Surrogate-model predictions

When CuPd(110) on La2SiO5(100) (X1 oxyorthosilicate structure) is calculated with ML-predicted r²SCAN+rVV10 (remark: this method failed a lab check: a work of adhesion's change between two substrates), the ideal work of separation (W_sep) is 1.1 J/m2.